Rough figures, taken from calculations and perturbed at random

Compound; Space group; System; Method; Remark; Result
alpha-GaN; -; fluorine–fluorine complex (Fᵢ–Fᵢ); approximate HSE; "the host may rearrange around F_i–F_i(+2); a lower state of F_i–F_i(+2) may be missing; F_i can rearrange into a lower defect"; binding energy (positive if they attract) (F_i(+1) + F_i(+1) → F_i–F_i(+2)) 4.13 eV
α-quartz SiO₂; P3₂21; fluorine–nitrogen complex (F_O–N_O); approximate HSE; F_O–N_O(+1) has rearranged away from the named sites; binding energy (positive if they attract) (F_O(+1) + N_O(0) → F_O–N_O(+1)) 0.78 eV